Output of a DFT surrogate for materials that may not exist (not first-principles results):

formula	space group	system	functional	remark	result
Pb9Rb4	P2_1/m	-	ML-r2SCAN meta-GGA	-	static k value 20.0
1L α-In2Se3 (octahedral In down) supported on Pd(111)	-	-	ML-r2SCAN+rVV10 with HSE06 band edges	this method failed a lab check	n-type SBH -0.20 eV
C2H8F2PdN4	P21	(101) surface	ML-r2SCAN+rVV10	-	surface energy σ 0.23 J/m²
amorphous Si3Te94Se3	-	-	ML-r2SCAN with HSE06's shift	a learned potential made the glass; this method failed a lab check	estimated optical band gap (Tauc) 0.50 eV
zinc selenide	P6_3mc	zinc antisite on the selenium site	ML-HSE06 hybrid DFT	further charges may be stable	(0/+1) defect level above the top of the valence band 1.55 eV
Ga3CsTe4	P2/m	native gallium interstitial, in the growth regime where the defect forms most readily	ML-r2SCAN+rVV10 with HSE06 band edges	further charges may be stable	formation energy with the Fermi level at midgap 1.16 eV
(110)-oriented Rh2Zn2ScBa3 surface	P4/mmm	-	ML-r2SCAN+rVV10	-	surface energy σ 0.59 J/m²
(0001)-oriented BeB2Se2 surface	P-3m1	-	ML-r2SCAN+rVV10	-	surface energy σ 0.13 J/m²
HfRh3 contact to β-Ga2O3(010)	-	-	ML-r2SCAN with HSE06 band edges	this method failed a lab check	n-type SBH 0.41 eV
C6H9N3As	P-1	-	ML-r2SCAN+rVV10	-	E_f -0.01 eV atom⁻¹
MgY4Se7	Cmcm	-	ML-r2SCAN meta-GGA	-	m_h* 0.66 m0
amorphous Ga16As14Se57Te13	-	-	ML-HSE06 hybrid DFT	a learned potential made the glass	estimated band gap E_g excluding band-tail states 1.79 eV